Estimated by a model fitted to DFT

Formula; Functional; Remark; Result
SrHg(100)/gallium phosphide (100) stack; ML-estimated r²SCAN+rVV10; this method failed a lab check: work of separation; work of interfacial separation 2.38 J/m^2
trinickel phosphide (110)/calcium(100) stack; ML-estimated r²SCAN+rVV10; -; work of interfacial separation 2.35 J/m^2
yttrium dihydride (111)/calcium iodide (0001) stack; ML-estimated r²SCAN+rVV10; this method failed a lab check: work of separation; work of interfacial separation 0.2 J/m^2
Pmn21 TaIrTe4(001) on P21/c ZrO2(111); ML-estimated r²SCAN+rVV10; this method failed a lab check: work of separation; work of interfacial separation 0.41 J/m^2
Pm-3m RuAl(111) on P6/mmm LaGa2(0001); ML-estimated r²SCAN+rVV10; -; work of interfacial separation 4.9 J/m^2
platinum(111) deposited on ruthenium diboride (210) (ruthenium diboride structure); ML-estimated r²SCAN+rVV10; this method has passed no lab check, and failed one on pairs that react; work of separation (WoS) 4.07 J/m^2
scandium fluoride (110)/silicon diselenide (010) stack; ML-estimated r²SCAN+rVV10; -; work of interfacial separation 0.23 J/m^2
vanadium dihydride (111)/titanium dioxide (101) (I4_1/amd) stack; ML-estimated r²SCAN+rVV10; this method failed a lab check: work of separation; work of interfacial separation 0.93 J/m^2
V3S(100)/TaRu(101) stack; ML-estimated r²SCAN+rVV10; -; work of interfacial separation 4.01 J/m^2
molybdenum(110)/RbAgO(101) stack; ML-estimated r²SCAN+rVV10; this method failed a lab check: work of separation; work of interfacial separation 0.49 J/m^2
nickel germanide (101)/AlB2-type yttrium disilicide (10-11) stack; ML-estimated r²SCAN+rVV10; -; work of interfacial separation 2.38 J/m^2
gallium(010) deposited on lanthanum indate (100) (orthorhombic perovskite structure); ML-estimated r²SCAN+rVV10; this method failed a lab check: a work of adhesion's change between two substrates; work of separation (WoS) 1.47 J/m^2
Ta2AlC(0001)/SrGa4(101) stack; ML-estimated r²SCAN+rVV10; -; work of interfacial separation 3.56 J/m^2
calcium(111) deposited on molybdenum mononitride (10−11) (δ-MoN structure); ML-estimated r²SCAN+rVV10; this method has passed no lab check, and failed one on pairs that react; work of separation (WoS) 2.66 J/m^2
rubidium bromide (100)/trigonal germanium dioxide (10-11) stack; ML-estimated r²SCAN+rVV10; -; work of interfacial separation 0.3 J/m^2
sodium magnesium fluoride (010)/iron disulfide (100) stack; ML-estimated r²SCAN+rVV10; -; work of interfacial separation 0.62 J/m^2